BaLi2GeSe2S2 [Fmm2, No. 42] | ML-r2SCAN+SOC | CB spin-splitting coefficient α 0.075 eV Å